Properties predicted by machine learning for known or invented materials (not calculations):

Sr8Mn3FeW4O24 (P21/c, no. 14) by ML-r2SCAN+U (remark: without LO-TO splitting) => highest zone-center phonon 841 cm⁻¹